# Predictions of a model fitted to DFT for materials that may not exist

When MnAlCoSi (space group P-3m1) is calculated with ML-r²SCAN, the reflectance (450 nm) is 42.4 %. We ran ML-r²SCAN on MgNbMo2 (space group Fm-3m) and found that its reflectance (450 nm) is 56.5 %.